Estimated by a model fitted to DFT

ML-estimated r2SCAN+rVV10 predicts that Fd-3m YIr2(100) on P-6m2 NbN(10-11) has a work of separation of 3.6 J/m². ML-estimated r2SCAN+rVV10 gives AlSb(111)B on top of rhombohedral Ga$_2$O$_3$(0001) a work of separation of 1.4 J/m². ML-estimated r2SCAN+rVV10 gives cubic GeTe(100) on top of AgScO$_2$(01$\bar{1}$2) a work of separation of 0.6 J/m². ML-estimated r2SCAN+rVV10 gives Os(0001) on a MgB$_2$(10$\bar{1}$1) substrate (remark: this method has passed no lab check, and failed one on pairs that react) a work of separation of 3.8 J/m². ML-estimated r2SCAN+rVV10 gives CaMg$_2$Sb$_2$(0001) on top of CdTe(111)B a work of separation of 0.9 J/m². ML-estimated r2SCAN+rVV10 predicts that Fm-3m ScN(100) on Fd-3m C(111) has a work of separation of 2.3 J/m². ML-estimated r2SCAN+rVV10 predicts that Pb(001) on a NaTaO$_3$(010) substrate (remark: this method failed a lab check: a work of adhesion's change between two substrates) has a work of separation of 0.4 J/m². ML-estimated r2SCAN+rVV10 predicts that Al(100) on top of YGe$_3$(001) has a work of separation of 1.7 J/m². ML-estimated r2SCAN+rVV10 gives Re(0001) on top of PbTe(100) (remark: this method failed a lab check: work of separation) a work of separation of 1.8 J/m². ML-estimated r2SCAN+rVV10 predicts that YMg(110) on top of SiGe(110) (remark: this method failed a lab check: work of separation) has a work of separation of 2.8 J/m². ML-estimated r2SCAN+rVV10 gives ScSe(100) on top of Ru(10$\bar{1}$1) a work of separation of 2.6 J/m². ML-estimated r2SCAN+rVV10 gives P63/mmc RhTe(10-10) on Fm-3m LuN(100) (remark: this method failed a lab check: work of separation) a work of separation of 0.8 J/m². ML-estimated r2SCAN+rVV10 gives Zr$_3$O(11$\bar{2}$3) on top of LaMg(110) a work of separation of 2.3 J/m². ML-estimated r2SCAN+rVV10 predicts that CaMoO$_4$(101) on top of Se(10$\bar{1}$0) has a work of separation of 0.4 J/m². ML-estimated r2SCAN+rVV10 predicts that P4/mbm YB4(100) on Pnma IrGe(011) has a work of separation of 2.5 J/m². ML-estimated r2SCAN+rVV10 gives NbAs(103) on top of RbSmSe$_2$(10$\bar{1}$4) (remark: this method failed a lab check: work of separation) a work of separation of 0.6 J/m². ML-estimated r2SCAN+rVV10 gives ZnPdF$_6$(0001) on top of RuGa$_2$(001) a work of separation of 3.1 J/m². ML-estimated r2SCAN+rVV10 predicts that CoGe$_2$(201) on top of Zr$_2$Ni(211) has a work of separation of 3.5 J/m². ML-estimated r2SCAN+rVV10 predicts that Ag(100) on top of CuAu(110) has a work of separation of 2.5 J/m². ML-estimated r2SCAN+rVV10 predicts that Ru(10$\bar{1}$0) on top of Si$_2$N$_2$O(110) (remark: this method failed a lab check: work of separation) has a work of separation of 2.2 J/m². ML-estimated r2SCAN+rVV10 predicts that V(110) on Cu2O(111) (cuprite structure) (remark: this method failed a lab check: a work of adhesion's change between two substrates) has a work of separation of 4.1 J/m². ML-estimated r2SCAN+rVV10 predicts that V(111) on top of VN(100) has a work of separation of 3.8 J/m². ML-estimated r2SCAN+rVV10 predicts that P2/c GdTaO4(001) on Pbcm TlF(100) has a work of separation of 0.4 J/m². ML-estimated r2SCAN+rVV10 gives Ti$_2$GaN(0001) on top of Ag$_3$Sn(100) a work of separation of 3.7 J/m². ML-estimated r2SCAN+rVV10 predicts that LaCuO$_3$(01$\bar{1}$2) on top of Pb(100) has a work of separation of 2.4 J/m². ML-estimated r2SCAN+rVV10 predicts that Ag(111) on a WB(110) substrate (remark: this method has passed no lab check, and failed one on pairs that react) has a work of separation of 2.2 J/m². ML-estimated r2SCAN+rVV10 predicts that Pnnm CuSe2(010) on P-3m1 Zr5Te6(11-20) has a work of separation of 1.5 J/m². ML-estimated r2SCAN+rVV10 gives TbHg(100) on top of tetragonal BaTiO$_3$(110) (remark: this method failed a lab check: work of separation) a work of separation of 2.1 J/m². ML-estimated r2SCAN+rVV10 predicts that Ti$_2$InN(0001) on top of Li(110) has a work of separation of 2.2 J/m². ML-estimated r2SCAN+rVV10 predicts that Pnma Cr3C(011) on Pm-3m TiIr3(110) has a work of separation of 5.7 J/m². ML-estimated r2SCAN+rVV10 predicts that Ag(001) on a Si-terminated Ti$_3$SiC$_2$(0001) substrate (remark: this method has passed no lab check, and failed one on pairs that react) has a work of separation of 2.3 J/m². ML-estimated r2SCAN+rVV10 gives Mo$_5$Ge$_3$(101) on top of TaSe$_3$(001) a work of separation of 1.9 J/m².